Properties predicted by machine learning for real and hypothetical materials (not calculations).

When Al₂₂In₉Ir₉Sc₂ (P4/mmm) is calculated with ML-r2SCAN meta-GGA, the estimated band gap is 0.00 eV. When CuGe₉Pd₂ (P2₁/m) is calculated with ML-r2SCAN meta-GGA, the estimated band gap is 0.00 eV. We ran ML-r2SCAN meta-GGA on GeIn₄La₂Rh₃ (P4̄m2) and found that its estimated band gap is 0.00 eV. When B₂Ba₂CsNaO₆ (C2/m) is calculated with ML-r2SCAN meta-GGA, the estimated band gap is 4.25 eV.